Estimates, from a fitted model

# ML-estimated thermal conductivity k [W/(m K)]; ML-estimated bulk modulus K [GPa]; ML-estimated Debye temperature [K]; ML-estimated highest phonon frequency ω_max [cm⁻¹]; ML-estimated heat of formation [eV/atom]
Mg1 P2 Sn1: 7.8 63 346 370 -0.42
K$_{0.8}$MgBiAg$_{0.2}$ [P4/nmm]: 1.6 26.5 192 260 -0.49
La1 Lu1 S3: 1.4 77 274 330 -2.4
Sm3Au5O12: 3.6 144 313 640 -1.6
O4 Sc2 Sr1: 4.5 151 582 670 -3.7
Ba2CrMo4: 4.9 58 200 320 0.19
Ag1 Na1 Te1: 0.61 32.5 172 160 -0.60
Cu$_{0.62}$Zn$_{0.38}$Cr$_2$S$_4$: 3.3 94 362 400 -0.8
N1 Nb1 Pd1 [Pnma]: 16 246 379 630 -0.73
S11 Tl4 V2: 0.76 23.9 165 520 -0.49
H4 Rb1 Sc1: 3.3 22.6 331 1500 -0.44
TmYb3: 1.4 19.5 123 130 -0.06
Ba2 H2 S5 Ti1: 0.9 33.0 251 1500 -1.5
Br6 O19 Zn4: 1.6 24.8 259 850 -0.41
AuSbSe2: 0.9 44.0 163 200 -0.16
Li1 Se2 Tb1: 2.1 42.8 245 240 -1.9
In$_{0.87}$Ga$_{0.13}$As: 8 60 250 240 -0.30
Yb3Fe5O12: 5.2 155 477 700 -2.5
ordered Mg$_{0.75}$Zn$_{0.25}$Te: 4.2 41.1 203 270 -0.9
HoBTeO6: 5.3 150 471 1100 -2.5